Surrogate-model predictions

Within surrogate HSE, Al_Hf–Be_i in HfO2 [Pca21] is found to have a binding energy (positive if they attract) (Al_Hf(-1) + Be_i(-2) → Al_Hf–Be_i(-3)) of 0.06 eV.